Estimated by a model fitted to DFT

ML-r²SCAN+rVV10 gives P-3m1 CaZn2P2(0001) with an I41md NbAs(101) overlayer (remark: this method failed a lab check: work of separation) an ideal work of separation of 1.22 J/m^2.